Surrogate-model predictions

| Formula | Theory | Remark | Ideal work of separation [J/m2] |
|---|---|---|---|
| hexagonal ScTe(10-10) on a full-Heusler Co2FeAl(111) substrate | ML-predicted r²SCAN+rVV10 | - | 2.2 |
| cubic AuZn(110) on a tetragonal AlGaAs2(112) [zincblende (110)] substrate | ML-predicted r²SCAN+rVV10 | this method failed a lab check: work of separation | 1.4 |
| hexagonal NiAs(10-10) on a cubic ZnTe(110) substrate | ML-predicted r²SCAN+rVV10 | this method failed a lab check: work of separation | 0.5 |
| cubic AuZn(100) on a tetragonal Sr4P2O(101) substrate | ML-predicted r²SCAN+rVV10 | this method failed a lab check: work of separation | 1.6 |
| Pm-3m ThRh3(111) on P63/mmc Ta2AlC(0001) | ML-predicted r²SCAN+rVV10 | - | 4.9 |
| cubic FeNi3(100) on a polar orthorhombic ZrO2(100) substrate | ML-predicted r²SCAN+rVV10 | this method failed a lab check: work of separation | 2.3 |
| P63/mmc AlTi4N3(0001) on I4/mcm TlInSe2(211) | ML-predicted r²SCAN+rVV10 | this method failed a lab check: work of separation | 2.8 |
| rhombohedral AgInO2(01-12) on a β-BeO2H2(001) substrate | ML-predicted r²SCAN+rVV10 | - | 1.1 |
| WC-type ZrTe(10-11) on a hexagonal Pt2Si3(0001) substrate | ML-predicted r²SCAN+rVV10 | - | 2.6 |
| tetragonal Zr2Ni(110) on a cubic PdCu3(100) substrate | ML-predicted r²SCAN+rVV10 | - | 3.9 |
| Pnma IrSi(011) on P-62m CaAgP(10-10) | ML-predicted r²SCAN+rVV10 | this method failed a lab check: work of separation | 2.1 |
| orthorhombic Ta5B6(111) on a face-centered cubic Ag(100) substrate | ML-predicted r²SCAN+rVV10 | - | 2.5 |